Estimates, from a fitted model

# ML-estimated elastic constant C44 [GPa]; ML-estimated Debye temperature θ_D [K]; ML-estimated polycrystalline shear modulus [GPa]; ML-estimated melting point [K]
Ni$_2$CSeN$_2$ (I4/mmm) 18.7 297 31 1012
Ga3Sb 26.1 227 28 496
HoSi2Al2 (I4/mmm, No. 139) 51 382 43 1396
CsCuF$_3$ 16.7 228 16 964
Pr$_{3.9}$Sm$_{0.1}$Sn$_3$ 26.2 209 29 1673
manganese(IV) fluoride 17.1 315 18 527
ScCo$_{10}$Nb$_2$ 90 426 77 1567
GaSe$_{0.9}$S$_{0.1}$ 10.4 216 20 1215